Rough figures, taken from calculations and perturbed at random.

As for the Si0.125Ge0.875/Si0.5Ge0.5 heterojunction (substrate: Si0.5Ge0.5(001)), the electron barrier from the first layer into the second with approximate HSE06+SOC comes out at -0.3 eV.
With exchange and correlation described by approximate r²SCAN+rVV10, the unrelaxed work of separation for monolayer Bi2Te3 on Pt(100) (remark: the sheet didn't stay whole) is about 2.46 J/m².
This section concerns Ca on Zr's site next to Mg on Zr's site in monoclinic ZrO2 (P21/c) (remark: the host may rearrange around Ca_Zr–Mg_Zr(-2)), whose metastable transition level above valence band (-2/-3) in approximate HSE06 hybrid DFT is 2.5 eV.
With exchange and correlation described by approximate r2SCAN meta-GGA, the lowest energy found relative to the nearest pair (charge 0, 4.71 Å apart) for the In–Bi complex (In_Ge–Bi_Ge) in diamond-cubic Ge (#227) is about 0.32 eV.
For a vacancy of Be next to interstitial H in wurtzite BeO (P63mc), the approximate HSE06 hybrid DFT binding energy (positive if they attract) (between neutral defects) is 7.3 eV.
